Learned estimates of DFT results for materials that may not exist (not simulated directly).

- BiGaHf2Ti4O16 (P-1): ML-r2SCAN+rVV10 shifted to the HSE06 gap direct absorption at 589 nm 0.0 per μm